Estimates from a network trained on simulations.

La<sub>2</sub>O<sub>2</sub>(O<sub>2</sub>) in C2/m, no. 12, (100) facet
functional: ML-r2SCAN
γ<sub>surf</sub>: 0.81 J m-2

In0.75Ga0.25As/AlAs0.3125Sb0.6875 on InAs(001)
functional: ML-HSE06 with spin–orbit coupling
remark: this method failed a lab check
conduction-band offset (AlAs<sub>0.3125</sub>Sb<sub>0.6875</sub> minus In<sub>0.75</sub>Ga<sub>0.25</sub>As): 1.17 eV

Tc<sub>3</sub>Pt gate electrode on a-ZrO<sub>2</sub>
functional: ML-r2SCAN
remark: a learned potential made the glass
work per unit area to separate the interface without relaxation: 2.48 J m-2

Mn in I-43m, no. 217, Y as a dilute alloying solute
functional: ML-r2SCAN
dissolution energy from the elemental solute: 0.54 eV

Co<sub>2</sub>Pd<sub>2</sub>Pt in P4/mmm, no. 123
functional: ML-r2SCAN
estimated VBM–CBM gap: 0.00 eV

C-doped Ni at 700 K
functional: ML-r2SCAN
ΔG<sub>seg</sub> (bulk → GB): -0.80 eV

La<sub>2</sub>PdCu<sub>3</sub> in Fmmm, no. 69
functional: ML-r2SCAN
electrical resistivity at 300 K: 34.5 μΩ·cm

Ga<sub>16</sub>Al<sub>16</sub>BiAs<sub>31</sub> in P1, no. 1
functional: ML-r2SCAN
high-frequency dielectric constant ε<sub>∞</sub>: 10.1

Ca3Zn2Ga7Ru6Pb2 in C2/m
functional: ML-r2SCAN
estimated VBM–CBM gap: 0.00 eV

Ba2Cu9SiSn4Au11 in I4/mcm, (101) surface
functional: ML-r2SCAN
γ<sub>surf</sub>: 0.84 J m-2

NaCu<sub>3</sub>AlSbO<sub>6</sub> in P-6c2, no. 188, (11-20) facet
functional: ML-r2SCAN
valence band maximum below the vacuum level: 4.75 eV

P63/mmc Ti(0001) on R-3c Ga2S3(0001)
functional: ML-r²SCAN+rVV10
remark: this method failed a lab check
work of separation (WoS): 3.58 J m-2

AgZn in contact with AlGaN<sub>2</sub>(10-10)
functional: ML-r²SCAN with HSE06 band edges
remark: this method failed a lab check
Schottky barrier Φ<sub>n</sub>: 2.05 eV

K<sub>27</sub>Li<sub>5</sub>Ge<sub>32</sub> in P1, no. 1
functional: ML-r2SCAN
r2SCAN electronic dielectric constant: 6.37

Ir(111) on top of Mo<sub>2</sub>N(101) (anti-anatase structure)
functional: ML-r²SCAN+rVV10
remark: this method failed a lab check
interfacial cleavage energy: 4.06 J m-2

IrAg<sub>3</sub> in Cmmm, no. 65, (010) facet
functional: ML-r2SCAN
work function: 4.31 eV

monolayer WSe2 on TaS2
functional: ML-r²SCAN+rVV10 with HSE06 band edges
remark: this method failed a lab check
Schottky barrier Φ<sub>n</sub>: 1.94 eV

La<sub>5</sub>Cu<sub>4</sub>Bi<sub>5</sub>Ir<sub>2</sub>Pd<sub>6</sub> in P-3m1, no. 164
functional: ML-r2SCAN
formation energy per atom: -0.62 eV atom⁻¹

Rh(111) on top of TaN-terminated Ta<sub>2</sub>N(11−21) (ε-Fe2N structure)
functional: ML-r²SCAN+rVV10
remark: this method failed a lab check
interfacial cleavage energy: 5.09 J m-2

As<sub>42</sub>Se<sub>30</sub>Ge<sub>28</sub> glass
functional: ML-r²SCAN with HSE06's shift
remark: a learned potential made the glass; this method failed a lab check
estimated Tauc optical gap: 0.92 eV

AuCoO<sub>2</sub> in R-3m, no. 166, paired Co-on-Au and Au-on-Co antisites, charge: 0
functional: ML-r²SCAN+U
close anti-site pair energy: 3.76 eV

Sr<sub>24</sub>Ca<sub>7</sub>PdO<sub>32</sub> in R3m, no. 160
functional: ML-r²SCAN+U, with HSE06's ε∞
static dielectric constant ε<sub>0</sub>: 17.8

Pm-3m TmTl(100) on Pnma TiSi(210), fit 2
functional: ML-r²SCAN+rVV10
remark: this method failed a lab check
work of separation (WoS): 2.73 J m-2

LaPt2 on GaN(0001)
functional: ML-r²SCAN with HSE06 band edges
remark: this method failed a lab check
Schottky barrier Φ<sub>n</sub>: 1.08 eV

Hg<sub>0.375</sub>Zn<sub>0.625</sub>S<sub>0.625</sub>Se<sub>0.375</sub>/Al<sub>0.8125</sub>Ga<sub>0.1875</sub>As<sub>0.5</sub>P<sub>0.5</sub> heterojunction, strained to InP (110)
functional: ML-HSE06 with spin–orbit coupling
remark: this method failed a lab check
conduction-band offset (Al<sub>0.8125</sub>Ga<sub>0.1875</sub>As<sub>0.5</sub>P<sub>0.5</sub> minus Hg<sub>0.375</sub>Zn<sub>0.625</sub>S<sub>0.625</sub>Se<sub>0.375</sub>): 0.79 eV

amorphous Ti83W17 oxynitride with 36% N
functional: ML-r2SCAN
remark: a learned potential made the glass
static dielectric constant: 32.6

Si(100)/RbI(100) interface
functional: ML-r²SCAN+rVV10 with HSE06 band edges
valence-band offset (Si minus RbI): 2.30 eV

Sr2Pd(AsO4)2 in C2/m
functional: ML-r2SCAN
high-frequency dielectric constant ε<sub>∞</sub>: 3.23

Si<sub>0.84</sub>Al<sub>0.16</sub>O<sub>1.17</sub>N<sub>0.5</sub> glass
functional: ML-r2SCAN
remark: a learned potential made the glass
formation energy E<sub>f</sub>: -2.28 eV atom⁻¹

HfO<sub>2</sub>/Ga<sub>2</sub>O<sub>3</sub>-doped ZnO glass (12.8 mol% HfO<sub>2</sub> and 6.4 mol% Ga<sub>2</sub>O<sub>3</sub>)
functional: ML-r2SCAN
remark: a learned potential made the glass
static dielectric constant: 13.7

HfZrBiP in P-3m1, no. 164, (0001) facet
functional: ML-r2SCAN
γ<sub>surf</sub>: 1.31 J m-2

CsRb<sub>2</sub>NaSb<sub>2</sub>O<sub>5</sub> in Cm, no. 8
functional: ML-r2SCAN
m<sub>e</sub>*: 1.35 m_e